Rb3Ti8O8As4 [P-3m1] by ML-r²SCAN => estimated VBM–CBM gap 0.00 eV